Estimates, from a fitted model

Columns: ML-estimated minimum direct gap [eV]; ML-estimated elastic modulus [GPa]; ML-estimated fundamental gap [electronvolts]
MgSe3, 1.92, 50, 1.62
Rb6Cr3Ag8GeS18, 1.75, 32, 1.28
B5.85Si0.15As, 3.35, 380, 3.27
Tl2In2SeO3, 2.08, 53, 1.94
Mo0.98La0.02S2, 1.77, 90, 1.81
CsLuZnSe3, 2.94, 42, 2.56
Al1.02In1.96Ga0.97P4Ir0.05, 2.23, 100, 2.16
Na2RhC2, 1.30, 58, 1.40
Nd3As5O12, 4.46, 80, 3.72
LiAlSi2C, 2.01, 150, 1.38
Sr3S3BrO8, 5.82, 62, 5.18
AgSe, 0.92, 30, 0.82
Nd12Y2Se9N8, 1.88, 110, 1.71
Na5Tm2CoTe4S3, 1.35, 44, 1.36
Er2Hg9Te6Br12, 2.41, 25, 2.13
Rb4PbI6, 3.65, 14, 3.24
Li2PdN2, 2.05, 140, 1.17
Al4Si0.9Ga0.1C4, 3.16, 280, 2.47
RbSmCdTe3, 1.90, 31, 1.75
Pt0.95Ni0.05N2, 1.88, 440, 1.54
Co4O3 (space group I4_1/amd, No. 141), 1.79, 140, 1.80
Cd0.23Hg0.77Se, 0.38, 40, 0.46
Ge0.17Sn0.83O, 2.43, 62, 1.77
Mn2Ge3S10, 2.47, 44, 2.39